Learned estimates of DFT results for possibly hypothetical materials (not simulated directly).

formula, symmetry, system, functional, remark, result
SrErCd₄, P6/mmm, -, ML-DFT-r2SCAN, 4f levels left out, predicted energy gap 0.0 eV
glassy Li₂₂.₈Zr₂₁.₉O₅₅.₃, -, -, ML-DFT-r2SCAN, a learned potential made the glass, DC dielectric constant 18
Zr₈O₂N, I4/mmm, -, ML-DFT-r2SCAN, -, plasma energy ħω_p 3.0 eV
In₀.₃₇₅Ga₀.₆₂₅As₀.₆₈₇₅Sb₀.₃₁₂₅/In₀.₅₆₂₅Ga₀.₄₃₇₅As₀.₈₇₅P₀.₁₂₅ heterostructure grown on InP(110), -, -, ML-HSE06 with spin–orbit coupling, this method failed a lab check, ΔEc (second layer relative to the first layer) -0.2 eV
Ni3GeO8, R-3m, -, ML-DFT-r2SCAN, -, conduction-band effective mass 1.3 m₀
glassy La₁₆.₆Hf₈.₈Si₇Al₄.₄O₆₃.₂, -, -, ML-DFT-r2SCAN, a learned potential made the glass, DC dielectric constant 17
a-B₀.₅Si₀.₅O₀.₃₉N₀.₉₁/ML WS₂ interface, -, -, ML-r2SCAN with hybrid band edges, a learned potential made the glass; this method failed a lab check, CBO (insulator minus the semiconductor) 2.2 eV
AgInSeS, Cc, "nitrogen substitutional on selenium, in the growth that favours it most", ML-r2SCAN+rVV10 with HSE06 band edges, further charges may be stable, energy of defect formation with the Fermi level at the gap centre 3.6 eV